Estimated by a model fitted to DFT

tetragonal TiAlN2(001) [rock salt (100)]/cubic NaCl(100) interface by estimated r²SCAN+rVV10 (remark: this method failed a lab check: work of separation) → W_sep 0.5 J/m^2
P6/mmm BaAg5(10-10) on P4/nmm ZrS(001) by estimated r²SCAN+rVV10 → W_sep 0.9 J/m^2
tetragonal RbN3(001)/cubic NaCl(100) interface by estimated r²SCAN+rVV10 → W_sep 0.3 J/m^2
hexagonal CaIn2P2(0001)/hexagonal CdS(11-20) interface by estimated r²SCAN+rVV10 → W_sep 1.1 J/m^2
P213 CoSi(100) on P-3m1 Co2AlSi2(11-20) by estimated r²SCAN+rVV10 → W_sep 3.3 J/m^2
orthorhombic Mo2C(010)/tetragonal SnO2(100) interface by estimated r²SCAN+rVV10 (remark: this method failed a lab check: work of separation) → W_sep 2.7 J/m^2
rhombohedral Ni3C(01-12)/monoclinic TaAs2(20-1) interface by estimated r²SCAN+rVV10 → W_sep 3.2 J/m^2
NiAl(110) bonded to In2O3(11−20) (corundum structure) by estimated r²SCAN+rVV10 (remark: this method failed a lab check: a work of adhesion's change between two substrates) → W_sep 1.9 J/m^2
hexagonal TaB2(10-12)/β-Ag2MoO4(110) interface by estimated r²SCAN+rVV10 (remark: this method failed a lab check: work of separation) → W_sep 2.8 J/m^2
hexagonal YB2(10-10)/tetragonal Ti5Si4(100) interface by estimated r²SCAN+rVV10 → W_sep 4.5 J/m^2
orthorhombic Ni2Ge(100)/orthorhombic IrGe(001) interface by estimated r²SCAN+rVV10 → W_sep 2.6 J/m^2
Cmmm Ta5B6(010) on Pnma LaAsTe(100) by estimated r²SCAN+rVV10 (remark: this method failed a lab check: work of separation) → W_sep 1.2 J/m^2